compound & symmetry & case & method & remark & result \\
\hline
tetragonal NbAs(101)/tetragonal Zn$_{3}$P$_{2}$(001) junction & - & - & ML-r²SCAN+rVV10 & this method failed a lab check & ideal work of separation 1.63 J m⁻² \\
tetragonal InGaP$_{2}$(100) [zincblende (110)] with an orthorhombic Rb$_{2}$PtS$_{2}$(011) overlayer & - & - & ML-r²SCAN+rVV10 with HSE06 band edges & - & band offset VBM(film) − VBM(substrate) 0.48 eV \\
orthorhombic YGe$_{3}$(010)/cubic SnF$_{3}$(100) junction & - & - & ML-r²SCAN+rVV10 & this method failed a lab check & ideal work of separation 2.32 J m⁻² \\
melt-quenched amorphous tin silicon magnesium oxide (Si/(Sn+Si+Mg) = 0.11, Mg/(Sn+Si+Mg) = 0.06) & - & - & ML-r²SCAN+rVV10 & a learned potential made the glass & elastic modulus (E) 119 GPa \\
amorphous Al71B19O10 at 1.885 g/cm³ & - & - & ML-DFT-r2SCAN & a learned potential made the glass & ε$_{s}$ 13.6 \\
C2/c CaGa4O7(20-1) on R3m GeTe(11-20) & - & - & ML-r²SCAN+rVV10 with HSE06 band edges & - & band offset VBM(film) − VBM(substrate) -3.27 eV \\
Cr3Si4BiO14 & P21 & - & ML-r²SCAN0 & - & static dielectric constant κ 9.2 \\
interface between Tc$_{3}$Ir and a-HfSiO$_{4}$ & - & - & ML-DFT-r2SCAN & a learned potential made the glass & unrelaxed work of separation 1.44 J m⁻² \\
La$_{2}$Si$_{2}$I$_{3}$ & R32 & - & ML-r²SCAN+rVV10 & - & predicted band gap 0.00 eV \\
iron oxyfluoride & P2$_{1}$/c & Fe-site Hf & ML-DFT-HSE06 & further charges may be stable & charge-state transition level (0/+) referenced to the VBM 3.38 eV \\
Zn2SSe & P-4m2 & (100) surface & ML-r²SCAN+rVV10 & - & surface energy per unit area 0.60 J m⁻² \\
Pt(110)/1L PdS$_{2}$ & - & - & ML-r²SCAN+rVV10 with HSE06 band edges & this method failed a lab check & Schottky barrier height for electrons 0.79 eV \\